According to ML-r2SCAN, monoclinic MgB4O6(OH)2 (011) (P2_1) has an E_vac − E_VBM of 7.09 eV. At the ML-r2SCAN level, the (120) surface of Ac2NpO6 (Pnnm) shows an E_vac − E_VBM of 4.74 eV. At the ML-r2SCAN level, the (101) surface of Sr2ZnGe2O7 (P42/mnm) shows an E_vac − E_VBM of 5.80 eV. According to ML-r2SCAN, cubic ZnS (110) (F-43m) has an E_vac − E_VBM of 6.31 eV. According to ML-r2SCAN+U+rVV10, rhombohedral NaCaAsO4 (0001) (R-3) has an E_vac − E_VBM of 5.73 eV. According to ML-r2SCAN, monoclinic NaCu7Ga8O16 (120) (C2/m) has an E_vac − E_VBM of 4.67 eV. According to ML-r2SCAN+rVV10, orthorhombic Rb3TaTe2S2 (010) (Fmm2) has an E_vac − E_VBM of 4.38 eV. At the ML-r2SCAN+U+rVV10 level, orthorhombic YNbON2 (001) (Pmc2_1) shows an E_vac − E_VBM of 5.94 eV. At the ML-r2SCAN level, monoclinic TaTi6In3Sb2O24 (010) (Cc) shows an E_vac − E_VBM of 7.45 eV. According to ML-r2SCAN+rVV10, tetragonal ScPO4 (100) (I4_1/amd) has an E_vac − E_VBM of 7.90 eV. At the ML-r2SCAN level, orthorhombic CuFeTeSe (100) (Cmce) shows an E_vac − E_VBM of 5.08 eV. At the ML-r2SCAN+U level, the (100) surface of NiSbO(PO4) (P21/c) shows an E_vac − E_VBM of 6.44 eV. According to ML-r2SCAN, monoclinic CsHgAlTe3 (001) (C2/c) has an E_vac − E_VBM of 4.58 eV. According to ML-r2SCAN, orthorhombic Ca2AcNbN4 (120) (Pmn2_1) has an E_vac − E_VBM of 2.52 eV. At the ML-r2SCAN+rVV10 level, orthorhombic BaGeO3 (130) (Cmcm) shows an E_vac − E_VBM of 5.22 eV. According to ML-r2SCAN+rVV10, orthorhombic Cs7Mg6Ga3Sn2Te18 (120) (Pmn2_1) has an E_vac − E_VBM of 4.42 eV. At the ML-r2SCAN+rVV10 level, orthorhombic Cs2ZnCd2Te4 (001) (Ibam) shows an E_vac − E_VBM of 2.97 eV. According to ML-r2SCAN, monoclinic Zn3MoO6 (120) (P2) has an E_vac − E_VBM of 6.72 eV. At the ML-r2SCAN level, rhombohedral ordered Ge0.5Si0.5 (10-17) (R-3m) shows an E_vac − E_VBM of 4.90 eV. According to ML-r2SCAN, trigonal Ra2GeO4 (02-21) (P-3m1) has an E_vac − E_VBM of 4.13 eV. According to ML-r2SCAN+rVV10, the (110) surface of Cd2Bi2AsI (C2/c) has an E_vac − E_VBM of 4.80 eV. At the ML-r2SCAN level, monoclinic SnAs2O4 (100) (P2_1/c) shows an E_vac − E_VBM of 5.62 eV. At the ML-r2SCAN+rVV10 level, monoclinic CuSSeCl (10-1) (P2_1/c) shows an E_vac − E_VBM of 5.51 eV. At the ML-r2SCAN level, monoclinic Tl2In2Te3 (10-1) (C2/m) shows an E_vac − E_VBM of 4.40 eV.